ML estimates for materials that may not exist (not first-principles results):

Calculations on bilayer ZrMnTe4 with ML-r²SCAN+rVV10 (remark: this method failed a lab check) yield an energy per unit area required to separate the layers of 0.359 J m-2.
With ML-r²SCAN+rVV10, we obtain for 2L-Ca$_2$N (remark: this method failed a lab check) an energy per unit area required to separate the layers of 0.504 J m-2.
Calculations on 2L-TaOBr$_2$ with ML-r²SCAN+rVV10 (remark: this method failed a lab check) yield an energy per unit area required to separate the layers of 0.234 J m-2.
Calculations on 2L-LaSe$_2$ with ML-r²SCAN+rVV10 (remark: this method failed a lab check) yield an energy per unit area required to separate the layers of 0.359 J m-2.
With ML-r²SCAN+rVV10, we obtain for 2L-Nb$_2$GeS$_4$ (remark: this method failed a lab check) an energy per unit area required to separate the layers of 0.350 J m-2.
With ML-r²SCAN+rVV10, we obtain for 2L-TaRuTe$_4$ (remark: this method failed a lab check) an energy per unit area required to separate the layers of 0.365 J m-2.
Calculations on 2L-TaMnTe$_3$ with ML-r²SCAN+rVV10 (remark: this method failed a lab check) yield an energy per unit area required to separate the layers of 0.327 J m-2.
Calculations on 2L-TaOsS$_4$ with ML-r²SCAN+rVV10 (remark: this method failed a lab check) yield an energy per unit area required to separate the layers of 0.362 J m-2.
With ML-r²SCAN+rVV10, we obtain for bilayer Ta2S (remark: this method failed a lab check) an energy per unit area required to separate the layers of 0.622 J m-2.
With ML-r²SCAN+rVV10, we obtain for 2L-AgBiTi$_2$S$_6$ (remark: this method failed a lab check) an energy per unit area required to separate the layers of 0.339 J m-2.
Calculations on 2L-MnPHO$_3$ with ML-r²SCAN+rVV10 (remark: this method failed a lab check) yield an energy per unit area required to separate the layers of 0.284 J m-2.
With ML-r²SCAN+rVV10, we obtain for 2L-CrFe$_2$Te$_2$ (remark: this method failed a lab check) an energy per unit area required to separate the layers of 0.360 J m-2.